Machine-learning estimates, not calculations

ML-predicted r²SCAN+rVV10 run on Rh(001) on top of Si-terminated V3Si(111) (remark: this method has passed no lab check, and failed one on pairs that react) finished: separation work = 5.69 J m⁻²
ML-predicted r²SCAN+rVV10 run on LaGa2(10-11) (P6/mmm) grown on TiH2(101) (I4/mmm) finished: ideal work of separation (W_sep) = 1.57 J m⁻²